These notes report only estimates from a machine-learned model of what the named methods would give, not calculations or measurements. Some random noise has been added.

[ML-estimated r2SCAN] The interfacial dopant segregation energy for Ti3Cu4 on Si(110) with the Zr interstitial at the interface (remark: an idealized interface) is -2.73 eV.
Turning to As substituting for Si at the plane of contact between V3Ge and SiGe(110) (remark: an idealized interface), the ML-estimated r2SCAN dopant segregation energy (best interface site relative to the semiconductor interior, negative if the interface is preferred) amounts to -1.3 eV.
In the ML-estimated HSE06 description of the Cr–S complex (Cr(In)–S(i)) in CuAu-I ordered In0.5Ga0.5As (alloy in an ordered configuration), the binding energy for neutral pair from neutral constituents (positive = bound) is 1.1 eV.
For reference, the ML-estimated r2SCAN segregation energy for Sc at an interstitial site at the interface of Si(001) with an overlayer of a-Ga0.7La0.3O1.5 (remark: an idealized interface; a learned potential made the glass) is -4.53 eV.
Using ML-estimated HSE06, we find that the total binding energy for the SSb2V cluster in silicon-I (remark: all defects neutral) is 5.7 eV.
Applied to VGe2 on Ge(110) with Sc at an interstitial site at the interface (remark: an idealized interface), ML-estimated r2SCAN gives the bulk-to-interface segregation energy as -2.6 eV.
Property: relaxed work of separation (impurity left on the energetically preferred surface); system: the Al(111)/HfSi2(111) (C49 structure) stack with 5.3 N atoms per square nanometre between the layers (remark: not checked against measurements); ML-estimated r2SCAN value: about 1.2 J/m2.
ML-estimated r2SCAN dopant segregation energy (best interface site relative to the semiconductor interior, negative if the interface is preferred) for substitutional Bi on the Si site at the interface of Si(001) with an overlayer of a-Zr0.9Y0.1O1.95 (remark: an idealized interface; a learned potential made the glass): -1.1 eV.
What does ML-estimated HSE06 give for the pairing energy for neutral pair from neutral constituents (> 0 is attractive) of the Mo-Ta pair (Mo(Ge)–Taᵢ) in diamond-cubic Ge (Fd3̄m, cubic)? about 2.81 eV.
The ML-estimated r2SCAN prediction for the work of separation (relaxed, with the impurity staying on whichever surface gives the lower energy) of RuAl(110) deposited over 11.1 atoms of C per square nanometre on LaAlO3(10-14) (rhombohedral perovskite structure) (remark: not checked against measurements) is 0.71 J/m2.
